Estimated by a model fitted to DFT

[ML-r²SCAN+rVV10] I4/mmm TaNi2(110) on F-43m BeTe(110) (remark: this method failed a lab check: work of separation): interface separation energy = 1.9 J m-2
[ML-r²SCAN+rVV10] tetragonal ZrH2 (101) with an orthorhombic Ti9Se2 (010) overlayer: interface separation energy = 2.1 J m-2
[ML-r²SCAN+rVV10] hexagonal MgTe (11-20) with a tetragonal CaGeN2 (001) overlayer: interface separation energy = 1.4 J m-2
[ML-r²SCAN+rVV10] tetragonal CaHBr (001) with a tetragonal TaMoN (001) overlayer (remark: this method failed a lab check: work of separation): interface separation energy = 0.4 J m-2
[ML-r²SCAN+rVV10] tetragonal Th2N2Te (103) with a cubic TiW (111) [bcc (111)] overlayer (remark: this method failed a lab check: work of separation): interface separation energy = 2.1 J m-2
[ML-r²SCAN+rVV10] P4/mmm TiAl(110) on P42/mnm MgF2(110) (remark: this method failed a lab check: work of separation): interface separation energy = 0.6 J m-2
[ML-r²SCAN+rVV10] P-3m1 BaMg2P2(10-11) on I4/mmm Ba2SnO4(001): interface separation energy = 1.1 J m-2
[ML-r²SCAN+rVV10] hexagonal AlB2 (10-11) with an orthorhombic ScGe2 (010) overlayer: interface separation energy = 2.2 J m-2